| Formula | Space group | Case | Functional | Result |
|---|---|---|---|---|
| tetragonal NbZn10CdPd14 | I-4m2, #119 | - | ML-DFT-r2SCAN | estimated band-gap energy (incl. SOC) 0.00 eV |
| rhombohedral Mg2Fe3Zn | R-3m, #166 | - | ML-DFT-r2SCAN | α_s (opaque sample) 36.6 % |
| orthorhombic Ca2MgAs2 | Cmc21, #36 | - | ML-r²SCAN and r²SCAN+rVV10 | index of refraction 2.78 |
| tetragonal V3Rh12Zn | P4/mmm, #123 | - | ML-DFT-r2SCAN | DOS at the Fermi level (SOC included) 0.73 per eV per atom |
| triclinic FeO(NO3) | P-1, #2 | at 300 K | ML-r²SCAN+U | median mean free path Λ of thermal energy carriers 9.9 nm |
| triclinic Mn2O(PO4) | P-1, #2 | - | ML-r²SCAN+U | elastic modulus c66 48.4 GPa |
| tetragonal K3InF6 | I4/m, #87 | - | ML-DFT-r2SCAN | r2SCAN gap without SOC 6.11 eV |
| orthorhombic Mg2GaAl2 | Cmmm, #65 | - | ML-DFT-r2SCAN | ε′(633 nm) -34.1 |